Estimated by a model fitted to DFT

crystal; symmetry; system; method; result
HfO2; Pca21; Be_Hf-Ta_Hf complex; ML-HSE06; binding energy at E_F = the host's own trapped hole's level 0.32 eV
Hf0.5Zr0.5O2 in hafnia's polar orthorhombic form, with Hf and Zr in alternate (001) planes; -; gallium at a hafnium site paired with scandium substituting for zirconium; estimated HSE06; binding energy (positive if they attract) (between neutral defects) 0.81 eV
wurtzite AlN; -; substitutional Zn on the Al site as a nearest neighbour of Sn substituting for Al; ML-predicted HSE06; binding energy (positive if they attract) (between neutral defects) 4.39 eV
C; Fd-3m; Se substituting for C immediately neighbouring an interstitial Be atom; surrogate HSE06; binding energy of the complex formed via Se_C(+2) + Be_i(+1) → Se_C–Be_i(+3) -2.13 eV
Y2O3; Ia-3; interstitially diffusing P [+5], bixbyite; surrogate r2SCAN; long-range migration barrier 2.6 eV
3C-SiC; -; Pt_Si substitutional defect immediately neighbouring the B-on-Si substitution; estimated HSE06; charge-neutral pair binding energy 0.69 eV
hexagonal La2O3; -; nearest-neighbor pair of the La vacancy and a C_La substitution; ML-estimated HSE06; binding energy (Fermi level at the conduction band's bottom) -1.48 eV
argutite (GeO2); -; K at an interstitial site and an interstitial Li atom side by side; surrogate HSE06; binding energy at E_F = the conduction band's bottom -0.11 eV